Output of a DFT surrogate for real and hypothetical materials

[ML-r²SCAN] HfW/a-HfO2 stack (remark: a learned potential made the glass): W_sep (unrelaxed) = 3.71 J m-2
[ML-r²SCAN] cubic Rb3PS3(110) surface [P213]: ionisation energy = 3.83 eV
[ML-r²SCAN] rhombohedral Li2La2In15(12-32) surface [R-3m]: specific surface energy = 0.52 J m-2
[ML-r²SCAN+rVV10 with HSE06 band edges] Al(111)/baddeleyite-structured ZrO2(111) interface: electron injection barrier = 0.95 eV